YTaO<sub>4</sub> (yttrium tantalate) (space group #15), interstitial Ta by ML-r2SCAN with HSE06 band edges (remark: further charges may be stable) → transition level ε(0/1+) measured from the VBM 4.40 eV
Cd<sub>3</sub>InAlO<sub>6</sub> (space group #160), F at the O position by ML-r2SCAN with HSE06 band edges (remark: further charges may be stable) → transition level ε(0/1+) measured from the VBM 2.00 eV
NaBeAs (space group #194), Be vacancy by ML-hybrid DFT (HSE06) (remark: further charges may be stable) → transition level ε(0/1+) measured from the VBM 0.07 eV
Sr<sub>2</sub>GaGeP (space group #11), antisite Ge on the Ga sublattice by ML-r2SCAN+rVV10 with HSE06 band edges (remark: further charges may be stable) → transition level ε(0/1+) measured from the VBM 0.33 eV
Cu3VS4 (space group P-43m), Cl on S's site by ML-hybrid DFT (HSE06) (remark: further charges may be stable) → transition level ε(0/1+) measured from the VBM 0.43 eV
GePbI4N4 (space group Imma), interstitial Pb by ML-hybrid DFT (HSE06) (remark: further charges may be stable) → transition level ε(0/1+) measured from the VBM 1.62 eV
RbLi2Br3 (space group Immm), Br vacancy by ML-r2SCAN+rVV10 with HSE06 band edges (remark: further charges may be stable) → transition level ε(0/1+) measured from the VBM 4.07 eV
W<sub>3</sub>MoTe<sub>4</sub>Se<sub>4</sub> (space group #156), Br at the Se position by ML-r2SCAN+rVV10 with HSE06 band edges (remark: further charges may be stable) → transition level ε(0/1+) measured from the VBM 0.75 eV
RbAgSe<sub>4</sub> (space group #19), I at the Se position by ML-r2SCAN+rVV10 with HSE06 band edges (remark: further charges may be stable) → transition level ε(0/1+) measured from the VBM 0.72 eV
ZnSnP<sub>2</sub> (zinc tin phosphide) (space group #122), Cu at the Zn position by ML-hybrid DFT (HSE06) (remark: further charges may be stable) → transition level ε(0/1+) measured from the VBM 0.04 eV
Cs<sub>4</sub>ZnO<sub>3</sub> (space group #14), N at the O position by ML-r2SCAN with HSE06 band edges (remark: further charges may be stable) → transition level ε(0/1+) measured from the VBM 0.80 eV
Hf2Mg2Zn6PbO13 (space group P-3), O vacancy by ML-r2SCAN with HSE06 band edges (remark: further charges may be stable) → transition level ε(0/1+) measured from the VBM 2.12 eV
ordered Mg<sub>0.5</sub>Zn<sub>0.5</sub>Se (space group #122), Nd at the Zn position by ML-r2SCAN+rVV10 with HSE06 band edges (remark: further charges may be stable; 4f levels left out) → transition level ε(0/1+) measured from the VBM 2.94 eV
SrCaSn (space group #62), As at the Sn position by ML-hybrid DFT (HSE06) (remark: further charges may be stable) → transition level ε(0/1+) measured from the VBM 0.66 eV
SrCaSi (space group Pnma), Y on Ca's site by ML-DD-RSH-CAM (remark: further charges may be stable) → transition level ε(0/1+) measured from the VBM 0.83 eV
CaAu<sub>2</sub>O<sub>4</sub> (space group #88), C at the O position by ML-DD-RSH-CAM (remark: further charges may be stable) → transition level ε(0/1+) measured from the VBM 1.61 eV
BaHf(BO<sub>3</sub>)<sub>2</sub> (space group #167), Ga at the B position by ML-r2SCAN with HSE06 band edges (remark: further charges may be stable) → transition level ε(0/1+) measured from the VBM 1.28 eV
SrSi7P10 (space group P1), Zn on Sr's site by ML-hybrid DFT (HSE06) (remark: further charges may be stable) → transition level ε(0/1+) measured from the VBM 0.34 eV
GaSiO<sub>3</sub> (space group #162), O vacancy by ML-DD-RSH-CAM (remark: further charges may be stable) → transition level ε(0/1+) measured from the VBM 3.41 eV
HgTaF<sub>7</sub> (space group #205), F vacancy by ML-hybrid DFT (HSE06) (remark: further charges may be stable) → transition level ε(0/1+) measured from the VBM 4.40 eV
BeP<sub>2</sub>O<sub>6</sub> (beryllium metaphosphate) (space group #20), Nb at the P position by ML-DD-RSH-CAM (remark: further charges may be stable) → transition level ε(0/1+) measured from the VBM 3.94 eV
ZnGeO3 (space group R3c), Co on Zn's site by ML-r2SCAN with HSE06 band edges (remark: further charges may be stable) → transition level ε(0/1+) measured from the VBM 1.80 eV
ordered Ga<sub>0.5</sub>Sc<sub>0.5</sub>N (space group #26), antisite N on the Ga sublattice by ML-hybrid DFT (HSE06) (remark: further charges may be stable) → transition level ε(0/1+) measured from the VBM 1.47 eV
MgSnAsP (space group Cc), Sn on Mg's site by ML-r2SCAN with HSE06 band edges (remark: further charges may be stable) → transition level ε(0/1+) measured from the VBM 1.42 eV